Properties predicted by machine learning for materials that may not exist.

ML-r²SCAN+rVV10 gives a (001) slab of orthorhombic VLiTl2Se4 in No. 70 an ionisation energy of 5.61 eV.
ML-r2SCAN gives trigonal GaCo3Mn2 in No. 164 a predicted Eg of 0.00 eV.
ML-r²SCAN+rVV10 with HSE06 band edges predicts that trigonal SrZn2P2(0001) contacted by cubic Nb3Ge(111) (remark: this method failed a lab check) has a barrier height ΦBn of 0.66 eV.
ML-DD-RSH-CAM predicts that tin-site chromium in triclinic TiSnCa2Si2O10 in No. 2 (remark: further charges may be stable) has a (+/0) donor level above the valence band of 1.63 eV.
ML-r2SCAN predicts that Mg6Ti8N7 in P-3m1 has a formation energy per atom of -1.29 eV per atom.
ML-r2SCAN gives a (211) slab of orthorhombic Re4NdSi2 in No. 58 a workfunction of 4.15 eV.
ML-r²SCAN with HSE06's shift predicts that a-Si27.2Al9.6O51.8N11.4 (remark: a learned potential made the glass; this method failed a lab check) has a predicted Tauc-plot optical bandgap of 5.94 eV.
ML-r²SCAN with HSE06's shift predicts that a-As-Se-Mg (28 at.% Se and 12 at.% Mg, balance As) (remark: a learned potential made the glass; this method failed a lab check) has a predicted Tauc-plot optical bandgap of 1.31 eV.
ML-r2SCAN gives a-Hf-Si-Ta-O (cation ratio Hf:Si:Ta = 40:34:26) (remark: a learned potential made the glass) a static relative permittivity of 11.3.
ML-r²SCAN+rVV10 predicts that monoclinic CuYS2 in No. 14 has an electron effective mass m* of 0.50 m_0.
ML-r²SCAN+rVV10 predicts that rhombohedral AgYCa2AsBr5 in No. 166 has a hole effective mass mh* of 0.88 m_0.
ML-r2SCAN gives orthorhombic CoCaAs in No. 62 a predicted Eg of 0.00 eV.